# Neural-network predictions (not first-principles results)

Within ML-r2SCAN, Cd3STe2(1 1 1) surface (space group #6) is found to have an ionization energy of 5.72 eV. LaO9Sb3(1 0 0) surface (space group #11) was studied in ML-r2SCAN, where its ionization energy equals 6.89 eV. InSb6Se11Tl(3 0 -2) surface (space group #12) was studied in ML-r2SCAN, where its ionization energy equals 5.19 eV. Within ML-r2SCAN+rVV10, the (12-2) surface of Cs3RbLu2IBr9 (space group P1) is found to have an ionization energy of 6.17 eV. Within ML-r2SCAN+rVV10, the (101) surface of CdBi2Te2S2 (space group R-3m) is found to have an ionization energy of 5.31 eV. Within ML-r2SCAN+rVV10, HfO6Y3(0001) surface (space group #148) is found to have an ionization energy of 3.55 eV. Al8CdP8Se2Zn(-1 1 1) surface (space group #2) was studied in ML-r2SCAN, where its ionization energy equals 5.82 eV. NpO6Ta(1 1 1) surface (space group #12) was studied in ML-r2SCAN, where its ionization energy equals 7.62 eV. As2CaSrZn(1 3 0) surface (space group #36) was studied in ML-r2SCAN+rVV10, where its ionization energy equals 3.42 eV. C9H11Br2NO2(2 1 0) surface (space group #2) was studied in ML-r2SCAN+rVV10, where its ionization energy equals 5.77 eV. Mn6P2Te3(1 5 1) surface (space group #67) was studied in ML-r2SCAN, where its ionization energy equals 4.91 eV. Within ML-r2SCAN+rVV10, MoS2Te2W(1 0 0) surface (space group #51) is found to have an ionization energy of 5.04 eV. Within ML-r2SCAN, AlNNa3O9P3(1 1 0) surface (space group #198) is found to have an ionization energy of 5.67 eV. NiO6Ta2(0 0 1) surface (space group #71) was studied in ML-r2SCAN+U, where its ionization energy equals 7.27 eV. GaS2Tl(1 1 -1) surface (space group #15) was studied in ML-r2SCAN+rVV10, where its ionization energy equals 5.54 eV. Within ML-r2SCAN+U, CoF5Mg(1 1 0) surface (space group #15) is found to have an ionization energy of 9.40 eV. C27Si26Ti(1 1 0) surface (space group #216) was studied in ML-r2SCAN, where its ionization energy equals 5.56 eV. Within ML-r2SCAN+rVV10, Ba4Hf3Se10(0 0 1) surface (space group #139) is found to have an ionization energy of 4.33 eV. Within ML-r2SCAN, the (101) surface of C9H18N2O3S (space group P21) is found to have an ionization energy of 5.52 eV. S3SbTl3(11-23) surface (space group #160) was studied in ML-r2SCAN+U, where its ionization energy equals 4.86 eV. GeSc2Se5(1 0 0) surface (space group #14) was studied in ML-r2SCAN+rVV10, where its ionization energy equals 6.06 eV. CCl7Tc(1 1 -1) surface (space group #9) was studied in ML-r2SCAN+rVV10, where its ionization energy equals 7.11 eV. Within ML-r2SCAN+rVV10, Al2Cl2O5Sr3(1 0 2) surface (space group #19) is found to have an ionization energy of 4.78 eV. PbTe4Y2(0 1 0) surface (space group #12) was studied in ML-r2SCAN, where its ionization energy equals 5.17 eV. The (20-1) surface of Ra2Pt3O8 (space group C2/m) was studied in ML-r2SCAN+U+rVV10, where its ionization energy equals 3.56 eV. Within ML-r2SCAN+U, FeMoO7V(1 1 0) surface (space group #2) is found to have an ionization energy of 7.84 eV. Within ML-r2SCAN+rVV10, In3Pt2ScSe10(2 2 -1) surface (space group #12) is found to have an ionization energy of 5.62 eV. The (131) surface of Na3Mg2SbO6 (space group C2/m) was studied in ML-r2SCAN, where its ionization energy equals 5.01 eV. Within ML-r2SCAN, BrI2Nb3O9Sn3(1 1 0) surface (space group #33) is found to have an ionization energy of 5.88 eV. Within ML-r2SCAN, the (010) surface of Zn2P2O6 (space group P-1) is found to have an ionization energy of 7.16 eV. CoMn3O8(0001) surface (space group #166) was studied in ML-r2SCAN+U, where its ionization energy equals 8.05 eV. Within ML-r2SCAN, Ba2Ge(0 0 1) surface (space group #62) is found to have an ionization energy of 1.93 eV.